According to ML-r2SCAN+U, triclinic CrSi4O11 in P1, triclinic has a splitting between the top valence band and the next same-spin band of 0.02 eV.

According to ML-r2SCAN+U, monoclinic Sc2NiSnO6 in P21/c, monoclinic has a splitting between the top valence band and the next same-spin band of 0.01 eV.

According to ML-r2SCAN, Sr2MgIrO6 in I4/m has a splitting between the top valence band and the next same-spin band of 0.27 eV.

According to ML-r2SCAN, rhombohedral Rb9Na3Ca6Cr2Sn4S24 in R3m, rhombohedral has a splitting between the top valence band and the next same-spin band of 0.01 eV.

At the ML-r2SCAN+U level, monoclinic Fe2(VO4)I in C2/c, monoclinic shows a splitting between the top valence band and the next same-spin band of 0.01 eV.

According to ML-r2SCAN+U, orthorhombic RbMn4TlV2F16 in Cmmm, orthorhombic has a splitting between the top valence band and the next same-spin band of 0.01 eV.

At the ML-r2SCAN+U level, monoclinic Sr2Mn2SnO8 in C2/m, monoclinic shows a splitting between the top valence band and the next same-spin band of 0.12 eV.

According to ML-r2SCAN+U, orthorhombic K2Tl2CdCuF10 in Immm, orthorhombic has a splitting between the top valence band and the next same-spin band of 0.37 eV.

At the ML-r2SCAN level, BaSrRu2O8 in R-3 shows a splitting between the top valence band and the next same-spin band of 0.00 eV.

According to ML-r2SCAN+U, triclinic Sr3TiV3Cr2O12 in P-1, triclinic has a splitting between the top valence band and the next same-spin band of 0.02 eV.

At the ML-r2SCAN+U+rVV10 level, monoclinic MoAs5O15 in P21/m, monoclinic shows a splitting between the top valence band and the next same-spin band of 0.04 eV.

At the ML-r2SCAN+rVV10 level, Sc7ReCl12 in R-3 shows a splitting between the top valence band and the next same-spin band of 0.08 eV.

According to ML-r2SCAN, tetragonal GdCu2O4 in I41/a, tetragonal has a splitting between the top valence band and the next same-spin band of 0.37 eV.

According to ML-r2SCAN+U, rhombohedral GaCr3(BO3)4 in R32, rhombohedral has a splitting between the top valence band and the next same-spin band of 0.08 eV.

According to ML-r2SCAN+rVV10, orthorhombic AgCuS in Cmcm, orthorhombic has a splitting between the top valence band and the next same-spin band of 0.19 eV.

According to ML-r2SCAN+rVV10, Cs2Y2USe6 in C2/m has a splitting between the top valence band and the next same-spin band of 0.01 eV.

According to ML-r2SCAN+U, Sr2CrFe23O38 in Cc has a splitting between the top valence band and the next same-spin band of 0.03 eV.

At the ML-r2SCAN+U level, cubic Ca2VWO6 in Fm-3m, cubic shows a splitting between the top valence band and the next same-spin band of 0.09 eV.

According to ML-r2SCAN+U, orthorhombic K2CrF5 in Immm, orthorhombic has a splitting between the top valence band and the next same-spin band of 0.07 eV.

At the ML-r2SCAN+U level, RbMoCl2F8 in Cccm shows a splitting between the top valence band and the next same-spin band of 0.15 eV.

According to ML-r2SCAN, monoclinic MgNpPt2O6 in C2/c, monoclinic has a splitting between the top valence band and the next same-spin band of 0.01 eV.

At the ML-r2SCAN+rVV10 level, orthorhombic OsBr2Cl2 in Cmmm, orthorhombic shows a splitting between the top valence band and the next same-spin band of 0.08 eV.

At the ML-r2SCAN level, CsKNpO4 in P42/nmc shows a splitting between the top valence band and the next same-spin band of 0.13 eV.

At the ML-r2SCAN+U level, monoclinic CoAl4B2O10 in P21/c, monoclinic shows a splitting between the top valence band and the next same-spin band of 0.01 eV.